crystal; space group; system; theory; remark; result
BiS5; P21/m; -; ML-r2SCAN; -; elastic constant C66 10 GPa
Ba₄O₁₀Os₃; No. 139; -; ML-r2SCAN; -; elastic constant C11 299 GPa
BCsK₂Se₃; No. 59; -; ML-r2SCAN; -; volume per atom 33 Å3/atom
Fr₂I₄Pt; No. 123; -; ML-r2SCAN+rVV10 and r2SCAN; -; mean longitudinal optical phonon energy 12 meV
Ga₃₁Se₂₄Sn₈W; No. 160; -; ML-r2SCAN+rVV10; -; volume per atom 25 Å3/atom
ordered CaI₁.₂Br₀.₈; No. 62; -; ML-r2SCAN+rVV10 and r2SCAN; -; Fröhlich coupling constant α for holes 4
ReONa3; P212121; -; ML-r2SCAN; -; maximum local spin magnetic moment μ_spin within a sphere 0.4 μB
Cl₂₄CuGa₆Se₇Te₈; No. 2; -; ML-r2SCAN+rVV10; -; volume per atom 28 Å3/atom
HgMgO₄Sr₂; No. 36; -; ML-r2SCAN; -; lattice vibrational free energy at 1000 K -304 meV per atom
Cu₂Mn₃O₂₀Si₆; No. 12; -; ML-r2SCAN+U; -; frequency of the highest longitudinal optical (LO) mode at the Γ point 1183 cm-1
LaO₆SbSr₂; No. 12; -; ML-r2SCAN; -; bulk modulus 128 GPa
ZnTe; P63mc; Ga on Zn's site, in the growth that favours it most; ML-r2SCAN+rVV10 with HSE06 band edges; further charges may be stable; formation energy at the VBM for charge state -1 2.8 eV
Co₁₂CuHf₃; No. 3; -; ML-r2SCAN; -; figure of merit ρ0λ 18 ×10⁻¹⁶ Ω m²
NbMoSn2; Pmma; -; ML-r2SCAN; -; small-sphere absorption in water over the 700–1350 nm range 3.9 μm²/μm³
CCl₄CuGaO; No. 2; substitutional Se impurity at the Cl site (Se_Cl); ML-r2SCAN+rVV10, against HSE06's band edges; -; depth of the deepest CTL from the closest band edge 2.3 eV
O₄SSr; No. 129; -; ML-r2SCAN+rVV10; -; Young's modulus E 87 GPa